The numbers that follow are not calculations or measurements: all are machine-learned estimates of what the specified method would give. Some random noise has been added.

With ML-estimated r2SCAN, the best-site segregation energy for interstitial Hf at the buried interface of HfGe-covered SiGe(001) (remark: an idealized interface) is about -2.9 eV.
In ML-estimated r2SCAN, the dopant segregation energy (positive if the dopant prefers the semiconductor interior to every interface site) associated with a single Sb atom replacing Si at an interface site in the amorphous Dy0.9Si0.1O1.55/SiGe(001) stack (remark: an idealized interface; a learned potential made the glass) is -0.51 eV.
Evaluating the solute segregation energy (energy with the dopant at its preferred interface site less that with it in the semiconductor) for a substitutional Se atom located at the Ge(110)/Na boundary (remark: an idealized interface) with ML-estimated r2SCAN gives -4.20 eV.
The ML-estimated r2SCAN number for the segregation energy (dopant energy at the best interface site minus that inside the semiconductor) of Sn on Ge(001) with a single Hf interstitial at the interface (remark: an idealized interface) is -2.6 eV.
Modelling Sn on the Ge sublattice at the plane of contact between Cu and Ge(110) (remark: an idealized interface) with ML-estimated r2SCAN, one finds that the segregation energy (energy change on moving the dopant from inside the semiconductor to its most stable interface site) is about -0.43 eV.
